Values estimated by a neural network for known or invented materials (not calculations):

- orthorhombic OSe3Zr2 [Ccc2]: ML-r2SCAN+rVV10 ΔH_f -2.06 eV per atom
- Cd4TeSe3 [Cm], neutral Se vacancy, Se-rich: ML-r2SCAN formation energy E_f 2.84 eV